Values estimated by a neural network for known or invented materials (not first-principles results):

Task: estimate the ML-HSE06 + SOC result for Si0.84375Ge0.15625/Ge on GaAs(001) (remark: this method failed a lab check).
Answer: E_v(first layer) - E_v(second layer) -0.53 eV

Task: estimate the ML-r²SCAN result for LaTi5 [Imma, No. 74].
Answer: shear modulus 36.9 GPa

Q: What does ML-r²SCAN give for zinc selenite (ZnSeO3) [Pbca, No. 61]?
A: The m_e* is 1.53 m0.

Q: What does ML-r2SCAN+rVV10 give for amorphous Si68Ta30Na2 oxynitride with 56% N (remark: a learned potential made the glass)?
A: The elastic modulus is 146 GPa.

Task: estimate the ML-r2SCAN+rVV10 with HSE06 band edges result for tetragonal LaCuOS (001)/orthorhombic SrCaGe (001).
Answer: E_v(film) - E_v(substrate) -1.34 eV

Task: estimate the ML-r2SCAN+U result for LiSrTiF6 [Cc, No. 9].
Answer: m_e* 35 m0

Task: estimate the ML-r²SCAN result for Ti2TaCe2N [P63/mmc, No. 194].
Answer: estimated energy band gap 0.00 eV

Task: estimate the ML-r²SCAN result for CrGa14Sn8RhO40 [Cm, No. 8].
Answer: enthalpy of formation -1.92 eV/atom